Estimated by a model fitted to DFT

When K hopping between interstitial positions in cubic InP (F-43m, no. 216) (zinc-blende, +1 charge state) is calculated with ML-r2SCAN meta-GGA, the migration barrier is 1.17 eV.